A fitted model's guesses for materials that may not exist:

When a-B–H (75 at.% B and 25 at.% H, ρ = 2.136 g/cm³) is calculated with ML-r2SCAN+rVV10 (remark: a learned potential made the glass), the elastic modulus (E) is 273 GPa. We ran ML-r2SCAN+rVV10 on a-SiO$_2$-B$_2$O$_3$-ZrO$_2$ (22.6 mol% ZrO$_2$ and 19 mol% B$_2$O$_3$, balance SiO$_2$) (remark: a learned potential made the glass) and found that its elastic modulus (E) is 55 GPa.